crystal  symmetry  theory  imaginary part of the interband dielectric function at 3 eV
scandium hafnium zinc germanide ScHfZnGe  P-1  ML-DFT (r2SCAN)  12.4
iridium tin antimonide Ir6Sn2Sb  C2/m  ML-DFT (r2SCAN)  18.3
intermetallic La3Ga2Al3  P63/mmc  ML-DFT (r2SCAN)  13.4
intermetallic LiAu4InSn6  C2  ML-DFT (r2SCAN)  11.3
intermetallic TiNiBi  Cmcm  ML-DFT (r2SCAN)  17.2
intermetallic La2Mo3Cr  Fmmm  ML-DFT (r2SCAN)  19.5
zirconium vanadium phosphide Zr5V4P  R-3m  ML-DFT (r2SCAN)  17.9
intermetallic CaMg28Zr2Cu  P3m1  ML-DFT (r2SCAN)  7.28